Estimates for ideal, clean interfaces

Task: estimate the ML-r²SCAN+rVV10 result for P21/c As2S3(010) on Pbcn CaB2O4(001).
Answer: work of separation 0.33 J/m²

Q: What does ML-r²SCAN+rVV10 give for a film of tetragonal CoSn2 (110) on β′-TaRu (101)?
A: The work of separation is 3.19 J/m².

Q: What does ML-r²SCAN+rVV10 give for a film of body-centered tetragonal In (101) on rhombohedral MgB9N (0001) (remark: this method failed a lab check: work of separation)?
A: The work of separation is 1.28 J/m².

Task: estimate the ML-r²SCAN+rVV10 result for a film of antiperovskite Ti3AlN (100) on hexagonal Cr2AlC (0001).
Answer: work of separation 4.34 J/m²

Q: What does ML-r²SCAN+rVV10 give for a film of tetragonal YSi2 (001) on cubic ScAl3 (110)?
A: The work of separation is 2.44 J/m².

Task: estimate the ML-r²SCAN+rVV10 result for a film of tetragonal Ta5Si3 (110) on cubic ScPtSb (110) (remark: this method failed a lab check: work of separation).
Answer: work of separation 3.02 J/m²

Q: What does ML-r²SCAN+rVV10 give for Cr (110) deposited on FeSi-type CoSi (001) (remark: this method has passed no lab check, and failed one on pairs that react)?
A: The work of separation is 4.09 J/m².

Q: What does ML-r²SCAN+rVV10 give for a film of fcc Co (111) on tetragonal Nb3B2 (110)?
A: The work of separation is 4.8 J/m².

Q: What does ML-r²SCAN+rVV10 give for a film of orthorhombic ZrGe2 (010) on spinel MgIn2S4 (100) (remark: this method failed a lab check: work of separation)?
A: The work of separation is 1.44 J/m².

Task: estimate the ML-r²SCAN+rVV10 result for Pm-3m YAg(110) on R3m BaTiO3(11-20) (remark: this method failed a lab check: work of separation).
Answer: work of separation 1.83 J/m²

Q: What does ML-r²SCAN+rVV10 give for a film of cubic ZrRh3 (110) on hexagonal Zr (10-11)?
A: The work of separation is 5.32 J/m².

Q: What does ML-r²SCAN+rVV10 give for V (110) deposited on aluminium diboride-type YB2 (10−11) (remark: this method has passed no lab check, and failed one on pairs that react)?
A: The work of separation is 3.74 J/m².

Q: What does ML-r²SCAN+rVV10 give for a film of tetragonal Cu2HgSiTe4 (001) on half-Heusler ZrCoBi (100)?
A: The work of separation is 1.78 J/m².

Task: estimate the ML-r²SCAN+rVV10 result for a film of tetragonal Sn (110) on tetragonal InGaAs2 (100) [zincblende (110)] (remark: this method failed a lab check: work of separation).
Answer: work of separation 0.85 J/m²

Task: estimate the ML-r²SCAN+rVV10 result for a film of cubic Tl2PtCl6 (100) on tetragonal LiOH (001).
Answer: work of separation 0.23 J/m²

Task: estimate the ML-r²SCAN+rVV10 result for a film of zircon-type HfSiO4 (100) on orthorhombic Ca3SiO (110).
Answer: work of separation 1.09 J/m²

Task: estimate the ML-r²SCAN+rVV10 result for a film of rock-salt CdO (100) on eulytite-type Bi4Ge3O12 (100).
Answer: work of separation 0.52 J/m²

Task: estimate the ML-r²SCAN+rVV10 result for Ir (001) deposited on CuAl2-type Ta2Si (101) (remark: this method has passed no lab check, and failed one on pairs that react).
Answer: work of separation 5.81 J/m²

Task: estimate the ML-r²SCAN+rVV10 result for a film of rhombohedral MgB9N (0001) on hexagonal WS2 (0001).
Answer: work of separation 0.45 J/m²

Q: What does ML-r²SCAN+rVV10 give for P4/nmm PbClF(001) on R-3m CuAlO2(01-12)?
A: The work of separation is 0.46 J/m².

Task: estimate the ML-r²SCAN+rVV10 result for a film of cubic Ca (100) on trigonal La2O3 (0001) (remark: this method failed a lab check: work of separation).
Answer: work of separation 1 J/m²

Q: What does ML-r²SCAN+rVV10 give for a film of cubic AuZn (111) on orthorhombic SnS (100) (remark: this method failed a lab check: work of separation)?
A: The work of separation is 0.84 J/m².

Task: estimate the ML-r²SCAN+rVV10 result for a film of β′-NbRu (101) on hexagonal Nb2GaC (10-10).
Answer: work of separation 3.65 J/m²

Task: estimate the ML-r²SCAN+rVV10 result for a film of orthorhombic HfSi (210) on monoclinic Ni3Sn4 (100).
Answer: work of separation 2.86 J/m²